Estimates from a network trained on simulations for real and hypothetical materials (not calculations).

ML-DFT (r2SCAN) run on La₄Sc₂InAu₇ (P2₁/m) finished: maximum plasma energy ħω_p = 3.09 eV
ML-DFT (r2SCAN) run on Zr₅NbN₆ (C2/m) finished: maximum plasma energy ħω_p = 6.99 eV